Rough figures, taken from calculations and perturbed at random

compound & space group & system & functional & remark & result \\
\hline
monoclinic HfO2 & - & first-neighbour pair formed by a vacancy on the O sublattice and one F atom in place of a host O atom & approximate HSE06 & - & -1/-2 ionization level above the VBM 5.76 eV \\
α-Al2O3 & - & Ge on Al's site next to N on O's site & approximate HSE06 & - & neutral complex dissociation energy 4.15 eV \\
Si-I & - & Zn on Si's site next to interstitial C & approximate HSE06 & Zn_Si–C_i(+1) can rearrange into a lower defect; Zn_Si–C_i(+1) has rearranged away from the named sites; the host may rearrange around Zn_Si–C_i(+1); Zn_Si–C_i(0) can rearrange into a lower defect; Zn_Si–C_i(0) has rearranged away from the named sites; the host may rearrange around Zn_Si–C_i(0); Zn_Si–C_i can rearrange into a lower defect & transition level below conduction band (+1/0) 1.17 eV \\
4H-SiC & - & As on the Si site paired with substitutional F on the C sublattice & approximate HSE06 & at or just beyond a band edge in HSE06 & location of ε(+3/+2) above the valence band edge -0.14 eV \\
Hf0.5Zr0.5O2 in hafnia's polar orthorhombic form, with Hf and Zr in alternate (001) planes & - & V_O-V_O complex & approximate HSE06 & - & binding energy evaluated at mid-gap -0.27 eV \\
monoclinic ZrO2 & P21/c & substitutional Hf on the Zr site next to C substituting for O & approximate HSE06 & - & transition level below conduction band (+3/+1) 1.7 eV \\
wurtzite GaN & P63mc & As at a site normally held by N next to Fe occupying one Ga site & approximate HSE06 & - & location of ε(+2/+1) above the valence band edge 0.12 eV \\